## CdS0.125Se0.5625Te0.3125/In0.625Ga0.375P0.5Sb0.5 heterojunction on In0.25Al0.75As(001)
ML-HSE06+SOC results
remark: this method failed a lab check
electron barrier from CdS0.125Se0.5625Te0.3125 into In0.625Ga0.375P0.5Sb0.5: 0.42 eV

## In0.1875Al0.0625Ga0.75N/Al0.25Ga0.75N on GaN(0001)
ML-HSE06+SOC results
remark: this method failed a lab check
electron barrier from In0.1875Al0.0625Ga0.75N into Al0.25Ga0.75N: 0.74 eV

## InP0.9375As0.0625/In0.4375Al0.3125Ga0.25P heterojunction on GaAs(110)
ML-HSE06+SOC results
remark: this method failed a lab check
electron barrier from InAs0.0625P0.9375 into In0.4375Al0.3125Ga0.25P: 0.41 eV

## Al0.0625In0.9375As/AlSb heterojunction on GaP0.0625Sb0.9375(001)
ML-HSE06+SOC results
remark: this method failed a lab check
electron barrier from In0.9375Al0.0625As into AlSb: 1.27 eV

## Si0.875Ge0.03125Sn0.09375/Zn0.5625Hg0.4375S heterojunction on Si0.71875Ge0.28125(001)
ML-HSE06+SOC results
remark: this method failed a lab check
electron barrier from Si0.875Ge0.03125Sn0.09375 into Hg0.4375Zn0.5625S: -0.34 eV

## InP0.8125As0.1875/In0.0625Ga0.9375As0.8125P0.1875 heterojunction on In0.75Al0.25P(001)
ML-HSE06+SOC results
remark: this method failed a lab check
electron barrier from InAs0.1875P0.8125 into In0.0625Ga0.9375As0.8125P0.1875: 0.12 eV

## InP0.25As0.75/In0.3125Al0.125Ga0.5625As0.5Sb0.5 heterojunction on AlAs0.1875Sb0.8125(110)
ML-HSE06+SOC results
remark: this method failed a lab check
electron barrier from InAs0.75P0.25 into In0.3125Al0.125Ga0.5625As0.5Sb0.5: 0.41 eV

## Mg0.3125Hg0.6875Te/Hg0.3125Cd0.625Mg0.0625Se0.0625Te0.9375 heterojunction on CdTe(001)
ML-HSE06+SOC results
remark: this method failed a lab check
electron barrier from Hg0.6875Mg0.3125Te into Hg0.3125Cd0.625Mg0.0625Se0.0625Te0.9375: 0.14 eV

## Ga0.5In0.5P/Ga0.5625Al0.4375As heterojunction on Ge(110)
ML-HSE06+SOC results
remark: this method failed a lab check
electron barrier from In0.5Ga0.5P into Al0.4375Ga0.5625As: 0.19 eV

## Ga0.6875In0.3125As/In0.4375Ga0.5625As0.8125P0.1875 heterojunction on InP(001)
ML-HSE06+SOC results
remark: this method failed a lab check
electron barrier from In0.3125Ga0.6875As into In0.4375Ga0.5625As0.8125P0.1875: 0.08 eV

## Ga0.8125Al0.1875N/InP heterojunction on AlN(0001)
ML-HSE06+SOC results
remark: this method failed a lab check
electron barrier from Al0.1875Ga0.8125N into InP: -0.62 eV

## In0.25Al0.25Ga0.5Sb/GaSb heterojunction on InP(001)
ML-HSE06+SOC results
remark: this method failed a lab check
electron barrier from In0.25Al0.25Ga0.5Sb into GaSb: 0.05 eV

## GaP/In0.625Ga0.375As0.0625P0.9375 heterojunction on GaSb(110)
ML-HSE06+SOC results
remark: this method failed a lab check
electron barrier from GaP into In0.625Ga0.375As0.0625P0.9375: 0.06 eV

## Mg0.75Hg0.25S/Al0.6875Ga0.3125As0.5Sb0.5 heterojunction on In0.3125Al0.6875P(001)
ML-HSE06+SOC results
remark: this method failed a lab check
electron barrier from Hg0.25Mg0.75S into Al0.6875Ga0.3125As0.5Sb0.5: 0.40 eV

## InP0.75As0.25/Al0.75Ga0.25As0.0625Sb0.9375 heterojunction on GaSb(001)
ML-HSE06+SOC results
remark: this method failed a lab check
electron barrier from InAs0.25P0.75 into Al0.75Ga0.25As0.0625Sb0.9375: 1.07 eV

## InP/In0.625Al0.375As0.625P0.375 heterojunction on InP(001)
ML-HSE06+SOC results
remark: this method failed a lab check
electron barrier from InP into In0.625Al0.375As0.625P0.375: 0.21 eV